triclinic KTi₂Cs₂Br₁₁ in P-1, no. 2, (001) slab, from the bulk band edges by ML-r2SCAN → electron affinity 4.55 eV